Tb3 Zr1 (Pm-3m, #221) / ML-DFT-r2SCAN / imaginary part of the interband dielectric function at 3 eV: 12
Hg1 Rb2 S1 Se3 Sn1 (C2/m, #12) / ML-DFT-r2SCAN / linear pressure coefficient of Eg: 18 meV/GPa
Ag2 H6 Sn1 (P21/c, #14) / ML-r²SCAN shifted to the HSE06 gap / threshold energy for direct absorption of 1 per micrometer: 2.8 eV
SrAs2O4 (R3m) / ML-r²SCAN+U shifted to the HSE06 gap / refractive index at 589 nm: 1.8
In4W3Mg (Im-3m) / ML-DFT-r2SCAN / calculated density: 11 g cm⁻³
Ge6 N11 Y3 (P4bm, #100) / ML-DFT-r2SCAN / effective longitudinal optical phonon frequency: 56 meV
Li8 O10 Pd1 V2 (C2/m, #12) / ML-DFT-r2SCAN / vibrational free energy at 50 K: 73 meV atom⁻¹
Ca2 Mn1 Ni3 (P-3m1, #164), V_{Mn} (q = 0) center / ML-DFT-r2SCAN / ΔM_tot per vacancy: -0.26 μ_B